These calculated values have been blurred a little, so none is exact

| formula | space group | case | theory | pairing energy (energy released on pairing) for (F$_{O}$-In$_{Hf}$)$^{•}$ from F$_{O}^{•}$ + In$_{Hf}^{×}$ [eV] |
|---|---|---|---|---|
| monoclinic HfO$_2$ | P2$_1$/c, monoclinic | In$_{Hf}$–F$_{O}$ pair | approximate HSE06 hybrid DFT | 0.01 |